formula; space group; system; functional; remark; result
rhombohedral Y₈NSe₃S₄; R-3m, #166; -; ML-r2SCAN meta-GGA; -; plasma energy 2.88 eV
amorphous In₂O₃/Al₂O₃-doped ZnO (7.4 mol% In₂O₃ and 6.2 mol% Al₂O₃); -; -; ML-r2SCAN meta-GGA; a learned potential made the glass; static relative permittivity 12.3
monoclinic GeSi₃₁O₆₄; C2, #5; (201) face, from the bulk band edges; ML-r2SCAN meta-GGA; -; ionization energy 8.47 eV
InₓGa₁₋ₓAs (x = 0.25)/InAs₁₋ₓPₓ (x = 0.6875) heterojunction grown on GaAs(001); -; -; ML-HSE06+SOC; this method failed a lab check; CBO (InAs₀.₃₁₂₅P₀.₆₈₇₅ relative to In₀.₂₅Ga₀.₇₅As) -0.04 eV